Surrogate-model predictions

Task: estimate the ML-predicted HSE result for Fe on Ga's site next to Fe on Ga's site in beta-Ga2O3 in C2/m (remark: shallow levels aren't counted).
Answer: transition level above valence band (+1/0) 0.67 eV

Q: What does ML-estimated HSE give for F_O–W_La in hexagonal lanthanum oxide (remark: shallow levels aren't counted)?
A: The transition level above valence band (+3/+2) is 2.89 eV.

Q: What does estimated HSE give for As_O–Se_O in ordered Hf0.5Zr0.5O2 in Pc, no. 7 (ordered alloy phase) (remark: shallow levels aren't counted)?
A: The transition level above valence band (+3/+1) is 2.26 eV.

Q: What does ML-predicted HSE give for La_B–Mn_B in hexagonal boron nitride (remark: shallow levels aren't counted)?
A: The transition level above valence band (+1/0) is 1.67 eV.

Task: estimate the surrogate HSE result for Ba_Hf–La_Hf in monoclinic hafnium oxide (remark: shallow levels aren't counted).
Answer: transition level above valence band (-1/-3) 1.86 eV

Task: estimate the ML-HSE result for Ag_Si–B_Si in hafnium silicate in I4_1/amd, no. 141 (remark: shallow levels aren't counted).
Answer: transition level above valence band (-2/-3) 2.66 eV

Q: What does ML-estimated HSE give for C_O–Mn_Zr in monoclinic zirconia (remark: shallow levels aren't counted)?
A: The transition level above valence band (-1/-3) is 3.76 eV.

Q: What does surrogate HSE give for Cu_Zn–P_O in wurtzite zinc oxide (remark: shallow levels aren't counted)?
A: The transition level above valence band (+4/+3) is 0.09 eV.

Task: estimate the ML-HSE result for Cd_Al–Cl_O in sapphire (alumina) (remark: shallow levels aren't counted).
Answer: transition level above valence band (+1/0) 0.8 eV

Task: estimate the ML-predicted HSE result for Ag_Ga–F_i in wurtzite gallium nitride in P6_3mc, no. 186 (remark: shallow levels aren't counted).
Answer: transition level above valence band (-1/-2) 1.64 eV

Task: estimate the estimated HSE result for P on Si's site next to interstitial Co in diamond cubic Si in Fd-3m (remark: shallow levels aren't counted).
Answer: transition level above valence band (+1/0) 0.85 eV

Q: What does ML-predicted HSE give for Be_Zn–Sr_Zn in zinc blende ZnS in F-43m, no. 216 (remark: shallow levels aren't counted)?
A: The transition level above valence band (+1/0) is 0.16 eV.

Q: What does surrogate HSE give for P_Be–Sc_Be in α-beryllium oxide (remark: shallow levels aren't counted)?
A: The transition level above valence band (0/-2) is 7.49 eV.

Q: What does surrogate HSE give for B on Si's site next to Zn on C's site in 3C-SiC in F-43m (remark: shallow levels aren't counted)?
A: The transition level above valence band (+1/0) is 0.83 eV.

Q: What does estimated HSE give for I_Ge–Na_i in germanium-I (remark: shallow levels aren't counted)?
A: The transition level above valence band (+2/+1) is 0.55 eV.

Task: estimate the ML-HSE result for F_O–Ga_Ge in quartz-type germanium dioxide (remark: shallow levels aren't counted).
Answer: transition level above valence band (+1/0) 0.47 eV

Task: estimate the ML-predicted HSE result for Mg_W–S_Se in 2H-tungsten diselenide (remark: shallow levels aren't counted).
Answer: transition level above valence band (-1/-2) 0.73 eV

Task: estimate the surrogate HSE result for Si on Al's site next to Sn on Al's site in wurtzite AlN in P63mc (remark: shallow levels aren't counted).
Answer: transition level above valence band (+2/0) 3.87 eV

Q: What does surrogate HSE give for As on Si's site next to B on Si's site in beta-Si3N4 in P63/m (remark: shallow levels aren't counted)?
A: The transition level above valence band (+1/0) is 0.23 eV.

Task: estimate the surrogate HSE result for Be_Ga–P_In in IGZO in P2/m, no. 10 (ordered alloy phase) (remark: shallow levels aren't counted).
Answer: transition level above valence band (+2/+1) 0.31 eV

Q: What does ML-estimated HSE give for Be on C's site next to interstitial Na in C in Fd-3m (remark: shallow levels aren't counted)?
A: The transition level above valence band (0/-1) is 1.44 eV.

Task: estimate the ML-estimated HSE result for In_As–Sn_In in CuAu-I ordered In0.5Ga0.5As (ordered alloy phase) (remark: shallow levels aren't counted).
Answer: transition level above valence band (+1/0) 0.08 eV

Q: What does surrogate HSE give for Si on O's site next to a vacancy of In in bixbyite In2O3 in Ia-3 (remark: shallow levels aren't counted)?
A: The transition level above valence band (+5/+3) is 1.4 eV.

Q: What does ML-predicted HSE give for Zn_Sr–F_i in antiferrodistortive strontium titanate (remark: shallow levels aren't counted)?
A: The transition level above valence band (+1/0) is 0.51 eV.